LaGe4Sn6 (#121) | ML-r2SCAN | elastic constant C11 77 GPa
Co2Ru2O7 (#10) | ML-r2SCAN | elastic constant C11 297 GPa
BaAl2SiO3N2 (#19) | ML-r2SCAN | elastic constant C11 223 GPa
LaZn2Cr4WO16 (#5) | ML-r2SCAN+U | elastic constant C11 192 GPa
BaSbO (#187) | ML-r2SCAN+rVV10 | elastic constant C11 93 GPa
Be2Ni3Sn4Pd9 (#10) | ML-r2SCAN | elastic constant C11 233 GPa
Cu5Mo3 (#10) | ML-r2SCAN | elastic constant C11 324 GPa
NaBi2VO6 (#9) | ML-r2SCAN | elastic constant C11 85 GPa
Cu3In2Fe2 (#166) | ML-r2SCAN | elastic constant C11 187 GPa
Yb3Mg5Zn8Rh (#99) | ML-r2SCAN | elastic constant C11 88 GPa
La2Nb4Os2O15 (Fd-3m) | ML-r2SCAN+U | elastic constant C11 351 GPa
GaTeAsC2 (P-62m) | ML-r2SCAN+rVV10 | elastic constant C11 196 GPa
Zr4SnTe2S (#10) | ML-r2SCAN | elastic constant C11 142 GPa
LaCaMg2Au4 (#38) | ML-r2SCAN | elastic constant C11 100 GPa
GaV2O6 (C2/m) | ML-r2SCAN+U | elastic constant C11 214 GPa
VCrAs2 (#26) | ML-r2SCAN | elastic constant C11 168 GPa